Predictions of a model fitted to DFT for known or invented materials

ML-r2SCAN predicts that YAuGe (F-43m) (remark: without LO-TO splitting) has a maximum zone-center phonon frequency (no LO-TO splitting) of 171 cm⁻¹.